Calculated results with some random noise added

## polar orthorhombic HfO2, C at an O site next to C in place of one O atom
approximate HSE06 results
remark: a level of C_O–C_O may be missing
binding energy (positive if they attract) (C_O(-1) + C_O(0) → C_O–C_O(-1)): 3.58 eV

## α-Al2O3, C_Al substitution next to Ca on the Al site
approximate HSE06 results
remark: the host may rearrange around C_Al–Ca_Al(+2)
transition level above valence band (+2/+1): 0.72 eV

## 4H-SiC, substitutional As on the Si sublattice paired with Cl in place of one C atom
approximate HSE06 results
remark: As_Si–Cl_C(+4) may not be converged
pair binding energy for a Fermi level at the valence band's top: -2.14 eV